Estimates for ideal, clean interfaces

At the surrogate r2SCAN+rVV10 level, orthorhombic RuP2 (101) covered by C49 ZrSi2 (010) (remark: this method failed a lab check: work of separation) shows a work of interfacial separation of 3.6 J m-2.
At the surrogate r2SCAN+rVV10 level, I4/mcm CoSn2(100) on P-3m1 SnS2(0001) (remark: this method failed a lab check: work of separation) shows a work of interfacial separation of 0.4 J m-2.
According to surrogate r2SCAN+rVV10, monoclinic BiO2 (11-1) covered by rock-salt HoN (100) has a work of interfacial separation of 1.7 J m-2.
At the surrogate r2SCAN+rVV10 level, hexagonal Pt2Ge (10-10) covered by monoclinic NbSb2 (001) shows a work of interfacial separation of 3.1 J m-2.
At the surrogate r2SCAN+rVV10 level, P63/mmc MoSe2(0001) on Fm-3m Cs2TeCl6(111) shows a work of interfacial separation of 0.2 J m-2.
According to surrogate r2SCAN+rVV10, orthorhombic K2S3 (110) covered by cubic CoGa (110) (remark: this method failed a lab check: work of separation) has a work of interfacial separation of 0.8 J m-2.
According to surrogate r2SCAN+rVV10, phase III KNO3 (11-20) covered by trigonal CaMg2Bi2 (0001) has a work of interfacial separation of 0.6 J m-2.
At the surrogate r2SCAN+rVV10 level, cubic NbO (110) covered by η′-Cu6Sn5 (100) shows a work of interfacial separation of 2 J m-2.
At the surrogate r2SCAN+rVV10 level, I4/mmm Y2BiO2(101) on Fm-3m LaH2(111) shows a work of interfacial separation of 1.7 J m-2.
At the surrogate r2SCAN+rVV10 level, anti-ThCr2Si2-type La2BiO2 (101) covered by monoclinic CoGe (001) shows a work of interfacial separation of 2.1 J m-2.
At the surrogate r2SCAN+rVV10 level, monoclinic TaSe3 (001) covered by δ-Ni2Si (100) shows a work of interfacial separation of 1.6 J m-2.
According to surrogate r2SCAN+rVV10, tetragonal Ga2Te5 (100) covered by cubic MgPd (110) (remark: this method failed a lab check: work of separation) has a work of interfacial separation of 1.2 J m-2.
At the surrogate r2SCAN+rVV10 level, tetragonal LiOH (001) covered by tetragonal TiAl3 (001) (remark: this method failed a lab check: work of separation) shows a work of interfacial separation of 0.5 J m-2.
At the surrogate r2SCAN+rVV10 level, tetragonal Ni3P (110) covered by cubic LaTe (100) shows a work of interfacial separation of 1.9 J m-2.
At the surrogate r2SCAN+rVV10 level, cubic Si (100) covered by hexagonal La (0001) (remark: this method failed a lab check: work of separation) shows a work of interfacial separation of 3 J m-2.
According to surrogate r2SCAN+rVV10, cubic TaN (100) covered by CsCl-type LiTl (100) has a work of interfacial separation of 1.2 J m-2.